Learned estimates of DFT results:

LaScO3 in Pnma, O migration by the vacancy mechanism, charge: -2, path: the easiest | ML-HSE06 on a learned potential's paths | migration energy 0.49 eV
Li3Ce3V5B34 in Pmn21 | ML-PBEsol | shear modulus G 176 GPa
Bi₂BaO₄ in C2/m, Te replacing Bi (Te_Bi) | ML-r2SCAN+rVV10 with HSE06 band edges (remark: further charges may be stable) | (1+/0) CTL above the VBM 3.12 eV
metallic silver in Immm, (116) surface plane | ML-r2SCAN | vacuum work function 4.27 eV
Sr₃LiAs₂H in Pnma | ML-r2SCAN | hole mass 0.92 mₑ
ZnSiN₂(010)/AgCoO₂(0001) interface | ML-r2SCAN+rVV10 with HSE06 band edges | barrier height for holes going from ZnSiN₂ to AgCoO₂ -1.63 eV
ScIrIn5 in P4/mmm | ML-r2SCAN | shear modulus G 33.8 GPa
ThAlGeRu2 in Fddd | ML-r2SCAN | predicted E_gap 0.00 eV